Estimates, from a fitted model

# ML-estimated thermal conductivity λ [W/(m K)]; ML-estimated coefficient of thermal expansion [10⁻⁶/K]; ML-estimated modulus of rigidity [gigapascals]; ML-estimated characteristic Debye temperature [K]
Tl3NbS3.08Se0.92 0.357 22.3 8.6 131
Sr₂GaNbS₆ (I4/m) 0.96 14.7 25.3 280
chromium diselenide 7.7 11.1 27.4 252
K₅(GeSb)₂ 0.83 31.7 9.0 182
YSiS₃ 2.07 10.6 23.0 288
Dy₂Zr₂O₇ 1.94 8.7 92 517
CsZn₂Br₅ 0.52 29.3 6.9 132
Ba₄Fe₃Os₂O₁₄ 2.63 9.4 57 357
RbLu(WO4)2 (C2/c) 2.82 10.0 38.8 291
Ba2SiSe2S2 0.90 15.9 17.6 206
Cs₂NaI₃ 0.56 46.7 6.5 120
KFe2F5 2.21 16.4 27.6 376
Dy3FeSb4 7.7 13.6 36.0 230
KLu(TeO₄)₂ 3.05 11.3 40.7 332
CoSbZn₂ 15.4 15.4 46.7 300
Mg₄TbB₃O₁₀ 3.21 7.6 66 621
Mn2.88Pd0.12Ge 6.3 17.2 56 381
LaYb₇O₁₂ 3.45 8.8 67 392
CsAg2Br3 0.170 35.3 5.2 103
AgIn₁.₃Au₀.₇Se₃Br 0.417 16.1 10.6 140
Ca₉CrV₇O₂₈ 2.57 7.7 39.0 463
Zn₂Ge 21.4 17.3 36.2 321
SrSn₂ 2.18 17.5 21.3 210
Cd₀.₈₈Zn₀.₁₂Te 2.47 5.6 14.9 165